compound & space group & system & theory & mean tensile surface stress (τ$_{11}$ + τ$_{22}$)/2 [N/m] \\
\hline
NiGeO$_3$ & R-3c & (10-10)-oriented surface & ML-r2SCAN+U & 0.46 \\
BaV$_5$ & P6/mmm & (11-20)-oriented surface & ML-r2SCAN & 0.62 \\
TaNb4S8 & P63/mmc & (0001) surface & ML-r2SCAN & -0.15 \\
Sr$_2$Sc$_2$O$_5$ & Imma & (011)-oriented surface & ML-r2SCAN & 0.18 \\
Bi$_4$GeS$_4$ & P-3m1 & (01-14)-oriented surface & ML-r2SCAN & 0.18 \\
YSrCuGe2Si & Fmmm & (010) surface & ML-r2SCAN & 0.34 \\
Hf3Cu3O & Fd-3m & (100) surface & ML-r2SCAN & 1.35 \\
Ca3UO6 & P21/c & (10-1) surface & ML-r2SCAN & 0.14 \\
Ca$_{13}$Sn$_2$ & P-1 & (111)-oriented surface & ML-r2SCAN & 0.30 \\
Sr$_3$N$_2$H$_4$ & C2/m & (001)-oriented surface & ML-r2SCAN & 0.13 \\
SrAl$_3$GaS$_7$ & P4/nbm & (101)-oriented surface & ML-r2SCAN & 0.35 \\
La$_3$Au$_3$Al & C2/m & (001)-oriented surface & ML-r2SCAN & 0.68 \\
NaCl-type cobalt mononitride & - & (110)-oriented surface & ML-r2SCAN & 1.84 \\
Pd$_2$TiZn & Fm-3m & (111)-oriented surface & ML-r2SCAN & 1.51 \\
Al$_5$S$_7$ & C2/m & (010)-oriented surface & ML-r2SCAN & 0.51 \\
Pt$_3$Se$_2$ & R32 & (01-12)-oriented surface & ML-r2SCAN & 1.05 \\
Ca3ZnNb2S9 & P63/m & (10-12) surface & ML-r2SCAN & 0.14 \\
LuYO2(O2) & Cm & (010) surface & ML-r2SCAN & 0.87 \\
Li$_7$Sn$_2$ & Cmmm & (100)-oriented surface & ML-r2SCAN & 0.42 \\
strontium monogermanide (SrGe) & Cmcm & (010)-oriented surface & ML-r2SCAN & 0.97 \\
ZnRu(SO$_4$)$_2$ & C2/m & (101)-oriented surface & ML-r2SCAN & 1.03 \\
NiPdP$_4$ & P2$_1$/c & (100)-oriented surface & ML-r2SCAN & 0.22 \\
MgBe$_2$S$_3$ & Cc & (010)-oriented surface & ML-r2SCAN+rVV10 & 0.26 \\
RuNiMgSn & F-43m & (110)-oriented surface & ML-r2SCAN & 2.86 \\
Sc$_3$Cu$_2$As$_6$Ir$_4$ & R-3m & (01-15)-oriented surface & ML-r2SCAN & 1.93 \\
ScCo$_2$Bi$_2$ & I4/mmm & (001)-oriented surface & ML-r2SCAN & 0.57 \\
Cs$_3$SiAs$_2$ & P2$_1$/c & (010)-oriented surface & ML-r2SCAN+rVV10 & 0.18 \\
TaZnGe & Pnma & (210)-oriented surface & ML-r2SCAN & 2.94 \\
CuAg$_2$Si$_2$ & I4/mmm & (112)-oriented surface & ML-r2SCAN & 1.43 \\
Ba2Ta15O32 & R-3 & (01-12) surface & ML-r2SCAN & 0.24 \\
AgAl$_3$As$_2$S$_2$ & P-4m2 & (114)-oriented surface & ML-r2SCAN & 0.56 \\
LiYbP$_2$S$_6$ & P-3m1 & (01-12)-oriented surface & ML-r2SCAN+rVV10 & 0.10 \\